{"formula": "AgCuIn2S4", "sg": "Pc", "xc": "ML-r2SCAN meta-GGA", "effective mass (holes) [m₀]": 1.26}
{"formula": "Cd2GeSiSb4", "sg": "C2221", "xc": "ML-HSE06 hybrid DFT", "static ε_r": 16.8}
{"formula": "Pd5ZnAl2", "sg": "Cmmm", "case": "(221) surface", "xc": "ML-r2SCAN meta-GGA", "workfunction [eV]": 4.77}
{"formula": "ScTaO4", "sg": "P21/c", "xc": "ML-r²SCAN+rVV10", "effective mass (holes) [m₀]": 2.23}
{"formula": "In0.25Ga0.75As/Zn0.25Mg0.75Se on GaAs(001)", "xc": "ML-HSE06+SOC", "remark": "this method failed a lab check", "conduction-band offset (second layer minus the first layer) [eV]": 0.56}
{"formula": "As0.03125Ge0.96875/GaSb0.1875As0.8125 interface, strained to Ge (001)", "xc": "ML-HSE06+SOC", "remark": "this method failed a lab check", "valence-band offset (first layer minus the second layer) [eV]": 0.27}
{"formula": "PdS2 (palladium disulfide)", "sg": "P-1", "case": "(010) slab", "xc": "ML-r²SCAN+rVV10", "IP [eV]": 5.33}
{"formula": "In3GaO6", "sg": "Ia-3", "case": "Mg on Ga's site", "xc": "ML-HSE06 hybrid DFT", "remark": "further charges may be stable", "(+/0) thermodynamic transition level above the valence band edge [eV]": 0.32}
{"formula": "melt-quenched amorphous Si0.57Al0.16Y0.14B0.13Ox", "xc": "ML-r²SCAN with HSE06's shift", "remark": "a learned potential made the glass; this method failed a lab check", "predicted optical band gap (Tauc) [eV]": 6.70}
{"formula": "P63/mmc MoS2(0001) on P43212 Y2Ge2O7(100)", "xc": "ML-r²SCAN+rVV10 with HSE06 band edges", "valence-band offset (film minus the substrate) [eV]": 3.37}
{"formula": "bilayer V2CuF12", "xc": "ML-r²SCAN+rVV10", "remark": "this method failed a lab check", "work of separation W_sep [J m⁻²]": 0.274}
{"formula": "Au2SnS2", "sg": "P21/c", "xc": "ML-r²SCAN+rVV10", "conduction-band effective mass [m₀]": 0.51}
{"formula": "amorphous Ge17Sb24Te59", "xc": "an ML model of a learned potential", "density [g/cm3]": 5.82}
{"formula": "melt-quenched amorphous Hf0.64Mg0.23Lu0.13Ox", "xc": "ML-r²SCAN+rVV10", "remark": "a learned potential made the glass", "formation energy [eV per atom]": -3.60}
{"formula": "Pb(111) bonded to PdCoO2(01−11)", "xc": "ML-r²SCAN+rVV10", "remark": "this method failed a lab check", "W_sep [J m⁻²]": 1.54}